Estimates for ideal, clean interfaces

cementite-type Cr3C(001)/orthorhombic BaBr2(101) stack
functional: ML-estimated r2SCAN+rVV10
remark: this method failed a lab check: work of separation
interfacial work of separation: 0.9 J/m2

cubic Fe(111)/trigonal InSiTe3(0001) stack
functional: ML-estimated r2SCAN+rVV10
remark: this method failed a lab check: work of separation
interfacial work of separation: 2 J/m2

P6222 TaGe2(0001) on I4/mmm Ba2ZrO4(001)
functional: ML-estimated r2SCAN+rVV10
remark: this method failed a lab check: work of separation
interfacial work of separation: 1.3 J/m2

P41212 SiO2(101) on P-6m2 GaSe(0001)
functional: ML-estimated r2SCAN+rVV10
interfacial work of separation: 0.7 J/m2

Zn(0001)/Ta2O5(110)
functional: ML-estimated r2SCAN+rVV10
remark: this method failed a lab check: a work of adhesion's change between two substrates
interfacial work of separation: 0.7 J/m2

rhombohedral LiNbO3(11-20)/trigonal SnSe2(0001) stack
functional: ML-estimated r2SCAN+rVV10
interfacial work of separation: 0.2 J/m2

hexagonal MoC(10-10)/hexagonal PdTe(10-10) stack
functional: ML-estimated r2SCAN+rVV10
interfacial work of separation: 2 J/m2

cubic V3Ge(100)/hexagonal AgCoO2(0001) stack
functional: ML-estimated r2SCAN+rVV10
remark: this method failed a lab check: work of separation
interfacial work of separation: 2.6 J/m2